# ML estimates for known or invented materials (not first-principles results)

Ti2GeO6 (P42/mnm) | ML-HSE | high-frequency dielectric constant ε∞: 5.31
BiHgGaS4(100) (P4/nnc) | ML-r2SCAN+rVV10 | surface formation energy: 0.35 J m-2